Estimates for ideal, clean interfaces

## cubic MgPd(100) deposited on hexagonal Mg(10$\bar{1}$1)
ML-r²SCAN+rVV10 results
interfacial work of separation: 3.33 J/m²